{"compound": "tetragonal LaCuTe₂(105)", "space_group": "I4̄2d, #122", "method": "ML-RPBE", "ΔE_ads(CO) at the RPBE level [eV]": -0.45}
{"compound": "Ge₀.₀₆As₀.₁₅Sb₀.₂Se₀.₅₉ glass", "method": "ML-r²SCAN+D3", "remark": "a learned potential made the glass", "predicted band gap excluding tail states [eV]": 1.56}
{"compound": "tetragonal ZnMg₂AsP", "space_group": "I4mm, #107", "method": "ML-DFT-r2SCAN", "bulk elastic modulus [GPa]": 60}
{"compound": "cubic Ac₃Ag₃As₄(100)", "space_group": "I4̄3d, #220", "method": "ML-DFT-r2SCAN", "surface energy per unit area [J/m²]": 0.88}
{"compound": "Sc₂C(011̄1) deposited on Ga₃PO₇(112̄0)", "method": "ML-r²SCAN+rVV10 with HSE06 band edges", "remark": "this method failed a lab check", "electron injection barrier [eV]": 0.45}
{"compound": "Cu3Au(111) on Ca-ended CaSnO3(010) (orthorhombic perovskite structure)", "method": "ML-r²SCAN+rVV10 with HSE06 band edges", "electron injection barrier [eV]": 0.89}
{"compound": "monoclinic BaGa₂As₂", "space_group": "P2₁/c, #14", "system": "O(As), in the growth environment that most promotes this defect", "method": "ML-r²SCAN+rVV10 with HSE06 band edges", "remark": "further charges may be stable", "formation energy (EF = Eg/2) [eV]": 1.96}
{"compound": "tetragonal Sc₂CuSnGe₂", "space_group": "P4mm, #99", "method": "ML-PBEsol + SOC", "resistivity ρ at 300 K [micro-ohm cm]": 22.4}
{"compound": "cubic Cu", "space_group": "Fm3̄m, #225", "system": "dilute As impurity", "method": "ML-DFT-r2SCAN", "heat of solution ΔH_sol from the pure element [eV]": 0.36}
{"compound": "hexagonal FeZnC₄", "space_group": "P6/mmm, #191", "method": "ML-r²SCAN+rVV10", "bulk elastic modulus [GPa]": 162}
{"compound": "InAs₀.₉₃₇₅P₀.₀₆₂₅–In₀.₁₂₅Al₀.₈₇₅P₀.₇₅Sb₀.₂₅ heterointerface on InP(001)", "method": "ML-HSE06 + SOC", "remark": "this method failed a lab check", "valence band step from the second layer to the first layer [eV]": 0.29}
{"compound": "cubic K₃InS₃", "space_group": "P2₁3, #198", "method": "ML-r²SCAN+rVV10", "electron band mass [mₑ]": 0.38}